Estimated by a model fitted to DFT

Crystal, Symmetry, System, Method, Result
4H-SiC, P63mc, Bi on C's site next to K on Si's site, ML-estimated DFT-HSE06, "binding energy of the complex (Bi_{C}^•• + K_{Si}^• ⇌ (Bi_{C}–K_{Si})^•••, energy released on pairing) 1.54 eV"
monoclinic HfO2, -, B-Li pair (B_{Hf}–Li_{i}), surrogate DFT-HSE06, "binding energy of the complex (B_{Hf}^× + Li_{i}^• ⇌ (B_{Hf}–Li_{i})^•, energy released on pairing) 1.29 eV"
wurtzite GaN, P63mc, Hf on Ga's site next to I on N's site, ML-predicted DFT-HSE06, "binding energy of the complex (p-type limit, EF = Ev, energy released on pairing) -1 eV"